Estimated by a model fitted to DFT

formula & theory & remark & work of separation W_sep [J m-2] \\
\hline
Pm-3m VTc(100) on Fd-3m YRh2(110) & ML-predicted r²SCAN+rVV10 & - & 4.82 \\
Pm-3m CsHgF3(110) on P-4m2 AlInP2(112) [zincblende (110)] & ML-predicted r²SCAN+rVV10 & - & 1.71 \\
ZrPtGe(101) with a ZrTe(11-20) overlayer & ML-predicted r²SCAN+rVV10 & - & 2.06 \\
P63/mmc Tl(0001) on R-3m KSmS2(0001) & ML-predicted r²SCAN+rVV10 & this method failed a lab check: work of separation & 0.33 \\
R-3m Sb(0001) on F-43m AlP(110) & ML-predicted r²SCAN+rVV10 & this method failed a lab check: work of separation & 0.4 \\
SnO2(110) with a Ca3GeO(121) overlayer & ML-predicted r²SCAN+rVV10 & - & 1.96 \\
Zn2V2O7(110) with a Ta(110) overlayer & ML-predicted r²SCAN+rVV10 & this method failed a lab check: work of separation & 3.13 \\
ilmenite-type CaSnO3(10-14) with a BaSrTi2O6(110) [perovskite (100)] overlayer & ML-predicted r²SCAN+rVV10 & - & 1.35 \\